## Ta₄Nb₃Ru (#123)
ML-r2SCAN meta-GGA results
longitudinal sound velocity: 4.73 km s⁻¹

## Ba₄Mg₃Si (#25)
ML-r2SCAN meta-GGA results
longitudinal sound velocity: 3.04 km s⁻¹

## V6RhGa (Pm-3)
ML-r2SCAN meta-GGA results
longitudinal sound velocity: 6.65 km s⁻¹

## Y₂Ni₃CuSi₄ (#115)
ML-r2SCAN meta-GGA results
longitudinal sound velocity: 6.47 km s⁻¹